Estimated by a model fitted to DFT

Task: estimate the ML-HSE06 result for a single P atom replacing O next to O occupying one Hf site in monoclinic HfO2 (remark: shallow levels aren't counted).
Answer: -1/-2 charge-state transition energy above the VBM 3.67 eV